A fitted model's guesses for materials that may not exist (not calculations):

With ML-DFT-r2SCAN, we obtain for Sm<sub>2</sub>Zn<sub>17</sub>N<sub>3</sub> in R-3m a 13 component of the elastic stiffness tensor in Voigt notation of 64 GPa.

With ML-DFT-r2SCAN, we obtain for BaAcCu<sub>4</sub> in Immm a cohesion energy of 3.57 eV atom⁻¹.